U9TiNb17C5N3 in C2/m / ML-DFT (r2SCAN) / plasma frequency: 1.92 eV
HfInB3 in Cmcm / ML-DFT (r2SCAN) / plasma frequency: 4.60 eV
Al$_2$V$_2$Ni$_4$Rh in C2/m / ML-DFT (r2SCAN) / plasma frequency: 2.52 eV
RaAgAmS$_3$ in C2/m / ML-r2SCAN+rVV10 / plasma frequency: 0.94 eV
ThIn$_4$SiPdO$_3$ in R3m / ML-DFT (r2SCAN) / plasma frequency: 3.53 eV
V5GeH2 in I4/mcm / ML-DFT (r2SCAN) / plasma frequency: 2.97 eV
Sr7Ga12Ge3Ir8 in C2 / ML-DFT (r2SCAN) / plasma frequency: 2.39 eV
LiCa4Al6Ge6 in Im-3m / ML-DFT (r2SCAN) / plasma frequency: 3.39 eV
BaCuZnGa in P2$_1$/m / ML-DFT (r2SCAN) / plasma frequency: 3.72 eV
Y$_2$SnSi$_2$ in P4/mbm / ML-DFT (r2SCAN) / plasma frequency: 3.72 eV
Cr$_3$Ni$_3$Pd in Cmmm / ML-DFT (r2SCAN) / plasma frequency: 2.74 eV
MnRh$_6$Ir in P4/mmm / ML-DFT (r2SCAN) / plasma frequency: 5.12 eV